| Crystal | Theory | Remark | EWF [eV] |
|---|---|---|---|
| NbSi/HfO2 stack | ML-r2SCAN | a learned potential made the glass; this method failed a lab check | 3.9 |
| ScV on amorphous ZrO2 | ML-r2SCAN | a learned potential made the glass; this method failed a lab check | 3.6 |
| Zn3Nb/HfO2 stack, with 7 interfacial O atoms per nm² | ML-r2SCAN | a learned potential made the glass; this method failed a lab check | 4.5 |
| crystalline Hf3AlC4/ZrO2 stack | ML-r2SCAN | a learned potential made the glass; this method failed a lab check | 3.7 |
| Be3Ti on amorphous HfSiO4 | ML-r2SCAN | a learned potential made the glass; this method failed a lab check | 3.9 |
| crystalline Cr3Ca on amorphous Al2O3 | ML-r2SCAN | a learned potential made the glass; this method failed a lab check | 3.3 |
| crystalline MoTiN2/ZrO2 stack, with 4.5 interfacial O atoms per nm² | ML-r2SCAN | a learned potential made the glass; this method failed a lab check | 5.0 |
| BeAl/SiO2 stack | ML-r2SCAN | a learned potential made the glass; this method failed a lab check | 3.9 |
| crystalline RuTc on amorphous HfO2 with 2 O/nm² between them | ML-r2SCAN | a learned potential made the glass; this method failed a lab check | 4.5 |
| Mg/SiO2 stack | ML-r2SCAN | a learned potential made the glass; this method failed a lab check | 3.4 |
| crystalline TiAlN2 on amorphous Al2O3 with 2 O/nm² between them | ML-r2SCAN | a learned potential made the glass; this method failed a lab check | 3.8 |
| crystalline RhNi/ZrO2 stack | ML-r2SCAN | a learned potential made the glass; this method failed a lab check | 4.7 |
| largely disordered PtTi/HfO2 stack | ML-r2SCAN | a learned potential made the glass; this method failed a lab check | 3.9 |
| Mg3La/HfO2 stack | ML-r2SCAN | a learned potential made the glass; this method failed a lab check | 3.2 |
| CdZr/ZrO2 stack | ML-r2SCAN | a learned potential made the glass; this method failed a lab check | 3.7 |
| crystalline Ti3Ir/SiO2 stack | ML-r2SCAN | a learned potential made the glass; this method failed a lab check | 3.8 |